amorphous As17S83 was studied in ML-r2SCAN+D3 (remark: a learned potential made the glass), where its predicted gap without tail states equals 2.27 eV. Within ML-DFT (r2SCAN), glassy silicon lanthanum oxynitride (La/(Si+La) = 0.17, N/(N+O) = 0.29) (remark: a learned potential made the glass) is found to have a predicted gap with tail states of 3.41 eV. amorphous Al80Si16Sc4 oxide was studied in ML-DFT (r2SCAN) (remark: a learned potential made the glass), where its predicted gap with tail states equals 4.28 eV. Within ML-r2SCAN+D3, glassy As<sub>0.44</sub>Sb<sub>0.14</sub>Se<sub>0.31</sub>S<sub>0.11</sub> (remark: a learned potential made the glass) is found to have a predicted gap without tail states of 1.51 eV. glassy aluminum silicon oxynitride (Si/(Al+Si) = 0.22, N/(N+O) = 0.17) was studied in ML-DFT (r2SCAN) (remark: a learned potential made the glass), where its predicted gap with tail states equals 3.48 eV. Within ML-hybrid DFT (HSE06), glassy Si<sub>0.56</sub>Sr<sub>0.32</sub>Sc<sub>0.12</sub>O<sub>1.62</sub> (remark: a learned potential made the glass) is found to have a predicted gap with tail states of 5.56 eV. Within ML-DFT (r2SCAN), amorphous Si74La26 oxynitride with 22% N (remark: a learned potential made the glass) is found to have a predicted gap with tail states of 3.51 eV. glassy lanthanum silicon aluminum oxynitride (Si/(La+Si+Al) = 0.29, Al/(La+Si+Al) = 0.21, N/(N+O) = 0.2) was studied in ML-DFT (r2SCAN) (remark: a learned potential made the glass), where its predicted gap with tail states equals 3.27 eV. Within ML-DFT (r2SCAN), glassy Si<sub>0.43</sub>Sc<sub>0.41</sub>Y<sub>0.16</sub>O<sub>1.715</sub> (remark: a learned potential made the glass) is found to have a predicted gap with tail states of 4.39 eV. glassy Ge<sub>0.07</sub>Si<sub>0.13</sub>Se<sub>0.8</sub> was studied in ML-r2SCAN+D3 (remark: a learned potential made the glass), where its predicted gap without tail states equals 1.84 eV. glassy Ga<sub>0.08</sub>Ge<sub>0.25</sub>Si<sub>0.06</sub>S<sub>0.61</sub> was studied in ML-r2SCAN+D3 (remark: a learned potential made the glass), where its predicted gap without tail states equals 2.23 eV. Within ML-hybrid DFT (HSE06), glassy Sc<sub>0.66</sub>Si<sub>0.3</sub>Y<sub>0.04</sub>O<sub>1.65</sub> (remark: a learned potential made the glass) is found to have a predicted gap with tail states of 5.42 eV. Within ML-r2SCAN+D3, glassy Ge<sub>0.34</sub>Si<sub>0.27</sub>Sb<sub>0.12</sub>Se<sub>0.27</sub> (remark: a learned potential made the glass) is found to have a predicted gap without tail states of 1.31 eV. glassy Ge<sub>0.17</sub>Se<sub>0.28</sub>S<sub>0.55</sub> was studied in ML-hybrid DFT (HSE06) (remark: a learned potential made the glass), where its predicted gap without tail states equals 2.84 eV. Within ML-hybrid DFT (HSE06), amorphous La50Si43Ta7 oxynitride with 9% N (remark: a learned potential made the glass) is found to have a predicted gap with tail states of 4.85 eV. glassy Ga<sub>0.07</sub>Ge<sub>0.38</sub>Te<sub>0.45</sub>Se<sub>0.1</sub> was studied in ML-hybrid DFT (HSE06) (remark: a learned potential made the glass), where its predicted gap without tail states equals 1.37 eV. Within ML-DFT (r2SCAN), amorphous Si54Y33Mg13 oxynitride with 27% N (remark: a learned potential made the glass) is found to have a predicted gap with tail states of 3.60 eV. Within ML-hybrid DFT (HSE06), glassy silicon titanium magnesium oxynitride (Ti/(Si+Ti+Mg) = 0.05, Mg/(Si+Ti+Mg) = 0.05, N/(N+O) = 0.39) (remark: a learned potential made the glass) is found to have a predicted gap with tail states of 3.28 eV. Within ML-hybrid DFT (HSE06), amorphous As29Se71 (remark: a learned potential made the glass) is found to have a predicted gap without tail states of 2.16 eV. Within ML-hybrid DFT (HSE06), glassy aluminum scandium oxynitride (Sc/(Al+Sc) = 0.14, N/(N+O) = 0.27) (remark: a learned potential made the glass) is found to have a predicted gap with tail states of 4.09 eV. Within ML-r2SCAN+D3, amorphous Ge49S51 (remark: a learned potential made the glass) is found to have a predicted gap without tail states of 1.73 eV. glassy As<sub>0.12</sub>Se<sub>0.09</sub>S<sub>0.79</sub> was studied in ML-hybrid DFT (HSE06) (remark: a learned potential made the glass), where its predicted gap without tail states equals 2.94 eV. Within ML-DFT (r2SCAN), glassy silicon tantalum lanthanum oxynitride (Ta/(Si+Ta+La) = 0.17, La/(Si+Ta+La) = 0.07, N/(N+O) = 0.2) (remark: a learned potential made the glass) is found to have a predicted gap with tail states of 2.77 eV. glassy Si<sub>0.72</sub>Ti<sub>0.28</sub>O<sub>2</sub> was studied in ML-hybrid DFT (HSE06) (remark: a learned potential made the glass), where its predicted gap with tail states equals 4.89 eV. glassy Si<sub>0.32</sub>As<sub>0.38</sub>Te<sub>0.3</sub> was studied in ML-r2SCAN+D3 (remark: a learned potential made the glass), where its predicted gap without tail states equals 1.32 eV. glassy Ta<sub>0.76</sub>Ge<sub>0.18</sub>Mg<sub>0.06</sub>O<sub>2.32</sub> was studied in ML-DFT (r2SCAN) (remark: a learned potential made the glass), where its predicted gap with tail states equals 3.66 eV. glassy aluminum silicon oxynitride (Si/(Al+Si) = 0.37, N/(N+O) = 0.15) was studied in ML-hybrid DFT (HSE06) (remark: a learned potential made the glass), where its predicted gap with tail states equals 4.60 eV. amorphous Ge9Ga9Te43Se39 was studied in ML-r2SCAN+D3 (remark: a learned potential made the glass), where its predicted gap without tail states equals 1.13 eV. Within ML-hybrid DFT (HSE06), glassy As<sub>0.48</sub>Te<sub>0.28</sub>S<sub>0.24</sub> (remark: a learned potential made the glass) is found to have a predicted gap without tail states of 1.74 eV. Within ML-hybrid DFT (HSE06), amorphous Al65La17V14Ge4 oxide (remark: a learned potential made the glass) is found to have a predicted gap with tail states of 4.55 eV. glassy As<sub>0.22</sub>S<sub>0.78</sub> was studied in ML-r2SCAN+D3 (remark: a learned potential made the glass), where its predicted gap without tail states equals 2.21 eV. glassy Ge<sub>0.22</sub>As<sub>0.18</sub>S<sub>0.6</sub> was studied in ML-hybrid DFT (HSE06) (remark: a learned potential made the glass), where its predicted gap without tail states equals 2.84 eV.